Cu1.6La0.4O (Pn-3m), ML-estimated unit-cell parameter a: 0.5214 nm (RT)